Machine-learning estimates, not calculations

gallium(III) nitride (GaN), Sc dopant on a Ga site neighboring O in an interstitial position | surrogate DFT-HSE06 | binding energy E$_{b}$ (energy cost of separating the pair) for Sc$_{Ga}$[0] + O$_{i}$[0] ⇌ (Sc$_{Ga}$-O$_{i}$)[0]: 0.56 eV
indium gallium zinc oxide (InGaZnO$_{4}$) in P2/m, Nb dopant on a Zn site neighboring a Ga vacancy, alloy with ordered site occupancy | ML-predicted DFT-HSE06 | binding energy E$_{b}$ (energy cost of separating the pair) for Nb$_{Zn}$[3+] + V$_{Ga}$[0] ⇌ (Nb$_{Zn}$-V$_{Ga}$)[3+]: 0.34 eV
α-quartz silicon dioxide, Cd interstitial migration, doubly positive | surrogate DFT-r2SCAN | migration barrier: 0.12 eV
HfO2 in Pca21, P migration by the interstitial mechanism, polar orthorhombic, charge +1 | ML-DFT-r2SCAN | migration barrier: 1.12 eV
GaAs in F-43m, W migration by the interstitial mechanism, zinc-blende, charge 0 | ML-predicted DFT-r2SCAN | migration barrier: 1.19 eV
rhombohedral lithium metatantalate, Au interstitial migration, triply positive | surrogate DFT-HSE06 | migration barrier: 2.22 eV
rhombohedral perovskite lanthanum aluminum oxide, Cu in an interstitial position neighboring H in an interstitial position | estimated DFT-HSE06 (remark: shallow levels aren't counted) | ε(2+/0) − E$_{v}$: 4.01 eV
monoclinic zirconium oxide, Cl dopant on an O site neighboring N in an interstitial position | estimated DFT-HSE06 | binding energy E$_{b}$ (energy cost of separating the pair) for Fermi energy at mid-gap: 0.48 eV
zincblende boron monoarsenide, Se interstitial migration, net charge 0 | estimated DFT-r2SCAN | migration barrier: 1.62 eV
anatase titania, Li dopant on a Ti site neighboring a S dopant on an O site | ML-DFT-HSE06 | binding energy E$_{b}$ (energy cost of separating the pair) for neutral pair from neutral constituents: 3.75 eV
elemental silicon (Si), F in an interstitial position neighboring a Si interstitial | ML-estimated DFT-HSE06 | binding energy E$_{b}$ (energy cost of separating the pair) for F$_{i}$[+] + Si$_{i}$[0] ⇌ (F$_{i}$-Si$_{i}$)[+]: 1.98 eV
Al2O3 in C2/m, As migration by the interstitial mechanism, θ-phase, charge +1 | ML-estimated DFT-r2SCAN | migration barrier: 0.41 eV
tetragonal strontium titanium oxide in I4/mcm, Y dopant on a Sr site neighboring N in an interstitial position | surrogate DFT-HSE06 | binding energy E$_{b}$ (energy cost of separating the pair) for Y$_{Sr}$[+] + N$_{i}$[3+] ⇌ (Y$_{Sr}$-N$_{i}$)[4+]: 0.1 eV
β-gallia in C2/m, Na dopant on a Ga site neighboring vanadium in an interstitial position | surrogate DFT-HSE06 | binding energy E$_{b}$ (energy cost of separating the pair) for Na$_{Ga}$[2−] + vanadium$_{i}$[+] ⇌ (Na$_{Ga}$-vanadium$_{i}$)[−]: 1.41 eV
HfSiO4 in I41/amd, W on Si's site next to interstitial C | surrogate DFT-HSE06 (remark: shallow levels aren't counted) | ε(+/0) − E$_{v}$: 3.56 eV
4H-carborundum, Be dopant on a Si site neighboring Cl in an interstitial position | ML-estimated DFT-HSE06 | binding energy E$_{b}$ (energy cost of separating the pair) for Be$_{Si}$[0] + Cl$_{i}$[+] ⇌ (Be$_{Si}$-Cl$_{i}$)[+]: 2.25 eV